Estimates for ideal, clean interfaces

estimated r2SCAN+rVV10 predicts that Hf3AlN(001) (Cmcm)/MgB4(001) (Pnma) (remark: this method failed a lab check: work of separation) has a work of separation of 3.88 J/m2.

estimated r2SCAN+rVV10 predicts that V3B2(100) (P4/mbm)/ZnAs(001) (Pbca) (remark: this method failed a lab check: work of separation) has a work of separation of 2.81 J/m2.

estimated r2SCAN+rVV10 predicts that PdCoO2(0001) (R-3m)/TaB(001) (Cmcm) has a work of separation of 5.41 J/m2.

estimated r2SCAN+rVV10 gives Ag3Sn(021) (Pmmn)/AgAlO2(11-20) (P63/mmc) (remark: this method failed a lab check: work of separation) a work of separation of 1 J/m2.

estimated r2SCAN+rVV10 predicts that P4132 Mo3Al2C(100) on Cmcm Hf3AlN(021) has a work of separation of 4.53 J/m2.

estimated r2SCAN+rVV10 gives Sr3GaN3(0001) (P63/m)/Ag2ZnSiS4(010) (Pc) a work of separation of 0.93 J/m2.

estimated r2SCAN+rVV10 predicts that TiC(100) (Fm-3m)/MnAs(10-11) (P63/mmc) has a work of separation of 1.78 J/m2.

estimated r2SCAN+rVV10 predicts that CuAu(101) (P4/mmm)/Te2SO7(010) (Pmn21) (remark: this method failed a lab check: work of separation) has a work of separation of 0.35 J/m2.

estimated r2SCAN+rVV10 predicts that Y3Ge5(001) (Fdd2)/ScPd3(100) (Pm-3m) has a work of separation of 3.69 J/m2.

estimated r2SCAN+rVV10 predicts that Ru(0001) (P63/mmc)/Nb4N5(001) (I4/m) has a work of separation of 2.91 J/m2.

estimated r2SCAN+rVV10 gives ZrTe5(010) (Cmcm)/AgCd2GaS4(010) (Pmn21) (remark: this method failed a lab check: work of separation) a work of separation of 0.29 J/m2.

estimated r2SCAN+rVV10 predicts that Na(100) (Im-3m)/ScS(100) (Fm-3m) has a work of separation of 0.4 J/m2.

estimated r2SCAN+rVV10 gives P63/mcm Ti5Si3(0001) on Fm-3m DyH2(111) a work of separation of 2.22 J/m2.

estimated r2SCAN+rVV10 predicts that Ru(10-10) (P63/mmc)/Th3N4(0001) (R-3m) (remark: this method failed a lab check: work of separation) has a work of separation of 2.64 J/m2.

estimated r2SCAN+rVV10 predicts that AlGaAs2(112) (P-4m2) [zincblende (110)]/SrZrO3(001) (Pnma) has a work of separation of 1.58 J/m2.

estimated r2SCAN+rVV10 gives Mg(10-10) (P63/mmc)/KHoS2(0001) (R-3m) (remark: this method failed a lab check: work of separation) a work of separation of 0.2 J/m2.